Compound	Symmetry	Case	Method	Electron work function [eV]
Y4Ru3Ga	P4/mmm	(001) surface	ML-GGA-PBEsol	3.79